{"compound": "cubic TaFeRuAl", "space_group": "F-43m", "method": "ML-r²SCAN", "largest shear d [pC/N]": 2.86}
{"compound": "Cd4Bi2O", "space_group": "I4mm", "method": "ML-r2SCAN+rVV10 and r2SCAN", "largest shear d [pC/N]": 21.4}